Estimated by a model fitted to DFT

With surrogate hybrid DFT (HSE06), we obtain for the C–Ga complex (C_Si–Ga_O) in α-quartz silica (P3221, No. 154) (remark: shallow levels aren't counted) a transition level above valence band (0/-1) of 4.76 eV.
Calculations on the Cu–Na complex (Cu_i–Na_i) in baddeleyite-type hafnium oxide with surrogate hybrid DFT (HSE06) (remark: shallow levels aren't counted) yield a transition level above valence band (+4/+3) of 0.45 eV.
Calculations on the Al–Si complex (Al_Ti–Si_Ti) in anatase titanium dioxide (I41/amd, No. 141) with ML-predicted hybrid DFT (HSE06) (remark: shallow levels aren't counted) yield a transition level above valence band (+1/0) of 0.85 eV.
Calculations on fluorine substituting for arsenic complexed with bromine substituting for arsenic in zinc-blende gallium arsenide (F-43m) with ML-hybrid DFT (HSE06) (remark: shallow levels aren't counted) yield a transition level above valence band (+4/+2) of 0.05 eV.
Calculations on the N–Ti complex (N_Si–Ti_Si) in 4H-silicon carbide with estimated hybrid DFT (HSE06) (remark: shallow levels aren't counted) yield a transition level above valence band (+1/0) of 1.83 eV.
With ML-estimated hybrid DFT (HSE06), we obtain for the I–Sc complex (I_O–Sc_Zr) in monoclinic zirconia (P21/c, No. 14) (remark: shallow levels aren't counted) a transition level above valence band (+2/0) of 1.07 eV.
With surrogate hybrid DFT (HSE06), we obtain for the Si–H complex (Si_Sr–H_i) in tetragonal strontium titanate (remark: shallow levels aren't counted) a transition level above valence band (+3/+1) of 2.91 eV.
Calculations on Ag on In's site next to interstitial As in CuAu-I ordered InGaAs2 (P-4m2) (an ordered alloy) with ML-predicted hybrid DFT (HSE06) (remark: shallow levels aren't counted) yield a transition level above valence band (+1/0) of 0.14 eV.
With surrogate hybrid DFT (HSE06), we obtain for the Ge–Nb complex (Ge_Al–Nb_Al) in aluminum nitride (AlN) (remark: shallow levels aren't counted) a transition level above valence band (+3/+2) of 2.41 eV.
Calculations on the Ba–F complex (Ba_Y–F_O) in cubic yttrium oxide (Ia-3, No. 206) with ML-predicted hybrid DFT (HSE06) (remark: shallow levels aren't counted) yield a transition level above valence band (0/-2) of 5.37 eV.
With ML-predicted hybrid DFT (HSE06), we obtain for the Re–H complex (Re_Al–H_i) in aluminum arsenide (AlAs) (remark: shallow levels aren't counted) a transition level above valence band (+1/0) of 1.07 eV.
With ML-estimated hybrid DFT (HSE06), we obtain for the Li–Si complex (Li_Al–Si_O) in alpha-alumina (R-3c, No. 167) (remark: shallow levels aren't counted) a transition level above valence band (0/-1) of 4.26 eV.
Calculations on an O antisite on the Mg site next to vanadium in an interstitial position in magnesium oxide (MgO) with ML-estimated hybrid DFT (HSE06) (remark: shallow levels aren't counted) yield a transition level above valence band (+1/0) of 4 eV.
With ML-estimated hybrid DFT (HSE06), we obtain for Fe on In's site next to interstitial Ni in zinc-blende InP (F-43m) (remark: shallow levels aren't counted) a transition level above valence band (0/-1) of 0.82 eV.
Calculations on P on O's site next to interstitial H in hexagonal La2O3 (P-3m1) with surrogate hybrid DFT (HSE06) (remark: shallow levels aren't counted) yield a transition level above valence band (+4/+2) of 2.11 eV.
With ML-predicted hybrid DFT (HSE06), we obtain for the Nb–Sn complex (Nb_Ge–Sn_Ge) in alpha-quartz germanium dioxide (P3121, No. 152) (remark: shallow levels aren't counted) a transition level above valence band (+1/0) of 4.53 eV.
Calculations on the Cl–Na complex (Cl_C–Na_i) in diamond (carbon) with estimated hybrid DFT (HSE06) (remark: shallow levels aren't counted) yield a transition level above valence band (-1/-2) of 5.2 eV.
Calculations on the Cd–P complex (Cd_Si–P_Si) in zinc-blende Si0.5Ge0.5 (F-43m, No. 216) (ordered alloy structure) with ML-predicted hybrid DFT (HSE06) (remark: shallow levels aren't counted) yield a transition level above valence band (0/-1) of 0.28 eV.
Calculations on the Ca–F complex (Ca_W–F_Se) in 2H-tungsten diselenide with ML-predicted hybrid DFT (HSE06) (remark: shallow levels aren't counted) yield a transition level above valence band (0/-1) of 0.37 eV.
Calculations on the I–vacancy complex (I_Te–v_Te) in cadmium telluride (CdTe) with ML-predicted hybrid DFT (HSE06) (remark: shallow levels aren't counted) yield a transition level above valence band (+3/+1) of 0.79 eV.
Calculations on Ca on Zn's site next to Si on Zn's site in ZnTe (F-43m) with surrogate hybrid DFT (HSE06) (remark: shallow levels aren't counted) yield a transition level above valence band (0/-2) of 2.19 eV.
With ML-predicted hybrid DFT (HSE06), we obtain for the Ca–Ti complex (Ca_B–Ti_B) in hexagonal boron nitride (remark: shallow levels aren't counted) a transition level above valence band (-1/-2) of 5.32 eV.
With surrogate hybrid DFT (HSE06), we obtain for the C–N complex (C_Ga–N_O) in β-gallium oxide (remark: shallow levels aren't counted) a transition level above valence band (+1/0) of 1.86 eV.
Calculations on the Mg–Sb complex (Mg_Ce–Sb_Ce) in ceria (CeO2) (Fm-3m, No. 225) with ML-estimated hybrid DFT (HSE06) (remark: shallow levels aren't counted) yield a transition level above valence band (-1/-3) of 3.09 eV.